# Machine-learning estimates for possibly hypothetical materials (not calculations)

At the ML-r²SCAN level, Pb2Te3 in C2/c shows an electronic permittivity of 19.7. According to ML-r²SCAN, the (001) face of Cr2HoFrO8 in P-1 (from the bulk band edges) (remark: 4f levels left out) has an ionization potential of 6.33 eV. At the ML-HSE06 with spin–orbit coupling level, Hg0.4375Zn0.5625S0.625Se0.0625Te0.3125/InGaAs (In fraction 0.3125), pseudomorphic on InP(001) (remark: this method failed a lab check) shows a hole barrier from the first layer into the second of -0.39 eV. At the ML-r2SCAN and r2SCAN+rVV10 level, Sr5GeP2 in Cm shows a static dielectric constant of 19.3. According to ML-r²SCAN, ScThN2 in Amm2 has a formation energy of -1.81 eV per atom. According to ML-r²SCAN, AlRuNiY2 in Imm2 has a plasma frequency of 3.62 eV. According to ML-HSE06, Li2VPO4F2 in Pna21 has an electronic permittivity of 2.63. According to ML-r2SCAN+rVV10, Ca2SnO4(111) on a LaNbO4(110) substrate (remark: this method failed a lab check) has a work of separation of 1.47 J/m². At the ML-r²SCAN level, amorphous Si0.64Al0.32Y0.04O1.661N0.106 (remark: a learned potential made the glass) shows a formation energy of -2.86 eV/atom. According to ML-r²SCAN, Ni38Co37B25 glass (at.%) (remark: a learned potential made the glass) has a formation energy of -0.02 eV/atom. According to ML-r2SCAN+U, with HSE06's ε∞, MoY2O6 in P212121 has a static dielectric constant of 19.3. At the ML-r2SCAN with HSE06 band edges level, Cl on O's site in ScNbO4 in P2/c (remark: further charges may be stable) shows a transition level above valence band (+1/0) of 4.13 eV.